Predictions of a model fitted to DFT for materials that may not exist (not simulated directly).

Y6AlIn7Fe2 (#160) / ML-r2SCAN / density of states at the Fermi level 0.522 per eV per atom
CaSeO4 (Cmce) / ML-r2SCAN+rVV10 and r2SCAN / binding energy of the electron polaron 147 meV
Hf3IrV8 (#156) / ML-r2SCAN / current spin polarisation P -1 %
Al2Ag3Zn3 (#47) / ML-r2SCAN / longitudinal acoustic velocity 4.19 km s⁻¹
Sr2IrCoN (#123) / ML-r2SCAN+rVV10 / N(EF) with SOC 0.284 per eV per atom
Li3BiPu2Se6 (C2/m) / ML-r2SCAN+rVV10 shifted to the HSE06 gap / estimated optical absorption onset relative to Eg 0.192 eV
LiSbS2 (#14) / ML-r2SCAN+rVV10 / phonon zero-point energy EZP 36.6 meV/atom
FeNi3Al2 (#164) / ML-r2SCAN / reflectance at 550 nm 51.6 %